Crystal & Space group & Case & Method & Result \\
\hline
CuCd2AlSe4 & I-4 & neutral Cd vacancy, Cd-rich & ML-r2SCAN+rVV10 & defect formation energy without geometry optimisation 2.7 eV \\
intermetallic LaIr2Zn2 & I4/mmm & - & ML-r2SCAN & reflectance (λ = 633 nm) 58 % \\